# Properties predicted by machine learning for possibly hypothetical materials (not simulated directly)

Task: estimate the ML-r²SCAN+rVV10 with HSE06 band edges result for the rhombohedral KErTe2 (10-14)/monoclinic Sb2AsS2 (20-1) interface (remark: 4f levels left out).
Answer: band offset VBM(KErTe2) − VBM(Sb2AsS2) -0.2 eV